Estimated by a model fitted to DFT

monoclinic ZrO2, La on the Zr sublattice next to the Cr_i defect by ML-estimated HSE06 => charge-conserving binding energy for La_Zr(-1) + Cr_i(+3) → La_Zr–Cr_i(+2) 0.88 eV
Si2N2O (Cmc21), P at a site normally held by Si in the first coordination shell of Mo substituting for Si by surrogate HSE06 => binding energy (positive if they attract) (Mo_Si(+2) + P_Si(+1) → Mo_Si–P_Si(+3)) -1.26 eV
monoclinic HfO2, complex of a Ti atom occupying a Hf site and substitutional W on the Hf sublattice by surrogate HSE06 => binding energy of the -1 complex 0.04 eV
quartz-type GeO2, Ga on Ge's site next to Zn on Ge's site by surrogate HSE06 => binding energy for E_F pinned at mid-gap -0.37 eV
diamond-cubic Ge, Ga occupying one Ge site in the first coordination shell of interstitial Be by ML-predicted HSE06 => complex binding energy, Ga_Ge(-1) + Be_i(+2) → Ga_Ge–Be_i(+1) 0.87 eV
cubic BN, yttrium substituting for boron paired with yttrium in place of one boron atom by ML-estimated HSE06 => complex binding energy, Y_B(+1) + Y_B(+1) → Y_B–Y_B(+2) 0.68 eV
bulk 2H-MoS2, Cu atom at an interstitial site beside a Te_S substitution by surrogate HSE06 => binding energy (positive if they attract) (between neutral defects) 0.04 eV
cubic Sc2O3 (Ia-3), P on O's site next to a vacancy of O by ML-estimated HSE06 => energy lowering upon pairing, P_O(-1) + v_O(0) → P_O–v_O(-1) 0.38 eV
4H-SiC, complex of Ag substituting for C and a Fe_C substitution by ML-predicted HSE06 => binding energy evaluated at mid-gap 1.65 eV
alpha-quartz SiO2 (P3221), Be on Si's site next to a vacancy of O by surrogate HSE06 => stabilization energy of the pair in Be_Si(0) + v_O(+2) → Be_Si–v_O(+2) 2.54 eV
c-In2O3, interstitial Na atom paired with one Ti atom in place of a host In atom at nearest-neighbour distance by ML-estimated HSE06 => binding energy with pair and constituents neutral -0.21 eV
α-Al2O3 (R-3c), Nb_Al-Sc_Al complex by estimated HSE06 => neutral-state association energy 0.36 eV
wurtzite ZnO (P63mc), N at an O site paired with interstitial Cu by surrogate HSE06 => neutral binding energy 2.11 eV
diamond, C vacancy next to a Ni_i interstitial by estimated HSE06 => fixed-charge binding energy (q = 0) 6.51 eV
β-Si3N4 (P63/m), nearest-neighbor pair of indium on the silicon site and silver in place of one silicon atom by ML-HSE06 => binding energy (positive if they attract) (Ag_Si(-1) + In_Si(-1) → Ag_Si–In_Si(-2)) -0.18 eV
wurtzite GaN, B occupying one Ga site with the Cu_i defect as its nearest neighbour by ML-estimated HSE06 => binding energy evaluated at the conduction band's bottom 1.18 eV
zinc-blende GaP (F-43m), F_P-Be_i complex by ML-HSE06 => binding energy for all-neutral constituents 1.87 eV
2H-WSe2, 1NN complex of substitutional C on the W site with a single Cl atom replacing Se by surrogate HSE06 => neutral-state association energy 1.62 eV
Hf0.5Zr0.5O2 in hafnia's polar orthorhombic form, with Hf and Zr in alternate (001) planes, complex of substitutional Ag on the Hf sublattice and substitutional Al on the Zr sublattice by estimated HSE06 => energy released by the reaction Ag_Hf(0) + Al_Zr(0) → Ag_Hf–Al_Zr(0) 1.25 eV
beta-Ga2O3 (C2/m), Sn substituting for Ga paired with F at an interstitial site at nearest-neighbour distance by ML-HSE06 => binding energy with pair and constituents neutral 3.43 eV
zinc-blende InP (F-43m), Cl on P's site next to Hf on In's site by surrogate HSE06 => binding energy (positive if they attract) (Cl_P(+2) + Hf_In(+1) → Cl_P–Hf_In(+3)) -0.71 eV
silicon, vacancy on the Si sublattice immediately neighbouring the Mg-on-Si substitution by ML-HSE06 => binding energy (Fermi level at mid-gap) 2.58 eV
zinc-blende GaAs (F-43m), complex of fluorine at an arsenic site and a lithium interstitial by estimated HSE06 => binding energy (Fermi level at the valence band's top) -0.39 eV
tetragonal SrTiO3, P substituting for O paired with a N atom at an interstitial site by ML-HSE06 => reaction energy gain for P_O(+5) + N_i(+1) → P_O–N_i(+6) 0.57 eV
zinc-blende SiGe, N in place of one Ge atom beside C replacing a Si atom, an ordered alloy by ML-predicted HSE06 => binding energy with the Fermi level at the valence band's top -0.03 eV